{"formula": "Ba2PdTeO6", "sg": "C2/m, monoclinic", "xc": "ML-HSE", "predicted band gap [eV]": 3.2}
{"formula": "BaSrBiSbO6", "sg": "F-43m, cubic", "xc": "ML-HSE", "predicted band gap [eV]": 2.9}
{"formula": "NaAg3Hg2O4", "sg": "P1, triclinic", "xc": "ML-HSE", "predicted band gap [eV]": 2.0}
{"formula": "Ni2MoAsO6", "sg": "Fm-3m, cubic", "xc": "ML-HSE", "predicted band gap [eV]": 1.1}
{"formula": "Rb3In3CaBr8", "sg": "R-3m", "xc": "ML-HSE", "predicted band gap [eV]": 3.7}
{"formula": "TcH4Zn(C2O4)2·H2O", "sg": "P2/c", "xc": "ML-HSE", "predicted band gap [eV]": 3.7}
{"formula": "C9H18N2O3S", "sg": "P2/c, monoclinic", "xc": "ML-HSE", "predicted band gap [eV]": 6.2}
{"formula": "Cs2AgGaF6", "sg": "Fm-3m, cubic", "xc": "ML-HSE", "predicted band gap [eV]": 4.8}
{"formula": "N7H12S6", "sg": "P21, monoclinic", "xc": "ML-HSE", "predicted band gap [eV]": 2.4}
{"formula": "GaCo9Ni8As2P24", "sg": "R3m, rhombohedral", "xc": "ML-HSE", "predicted band gap [eV]": 0.0}
{"formula": "Sr6S5", "sg": "C2/m, monoclinic", "xc": "ML-HSE", "predicted band gap [eV]": 0.0}
{"formula": "Fr2Li2P2S6", "sg": "P-31c, trigonal", "xc": "ML-HSE", "predicted band gap [eV]": 3.7}
{"formula": "Er5Ge3N", "sg": "P63/mcm, hexagonal", "xc": "ML-HSE", "remark": "4f levels left out", "predicted band gap [eV]": 0.0}
{"formula": "CuMg2GaS4", "sg": "I-4, tetragonal", "xc": "ML-GW (G0W0@HSE06)", "predicted band gap [eV]": 3.4}
{"formula": "Al6C3Sb2", "sg": "R-3m, rhombohedral", "xc": "ML-GW (G0W0@HSE06)", "predicted band gap [eV]": 0.3}
{"formula": "protactinium(IV) chloride (PaCl4)", "sg": "I41/amd, tetragonal", "xc": "ML-HSE", "predicted band gap [eV]": 3.0}
{"formula": "Pd3Si2S6", "sg": "R3m, rhombohedral", "xc": "ML-HSE", "predicted band gap [eV]": 1.8}
{"formula": "Rb3La5GeTeO14", "sg": "P31m, trigonal", "xc": "ML-HSE", "predicted band gap [eV]": 4.5}
{"formula": "CsRu2(P2O7)2", "sg": "P-1, triclinic", "xc": "ML-HSE", "predicted band gap [eV]": 0.6}
{"formula": "AuGe2O3(BO3)", "sg": "Pnna, orthorhombic", "xc": "ML-HSE", "predicted band gap [eV]": 2.8}
{"formula": "Cs2NaRuF6", "sg": "Fm-3m, cubic", "xc": "ML-GW (G0W0@HSE06)", "predicted band gap [eV]": 4.7}
{"formula": "Ca7Ce8CrRe8H48", "sg": "F-43m, cubic", "xc": "ML-HSE", "predicted band gap [eV]": 1.7}
{"formula": "Mg2InBi", "sg": "P4/mmm, tetragonal", "xc": "ML-HSE", "predicted band gap [eV]": 0.0}
{"formula": "C12H32Br2CuO10", "sg": "P-1, triclinic", "xc": "ML-HSE", "predicted band gap [eV]": 3.5}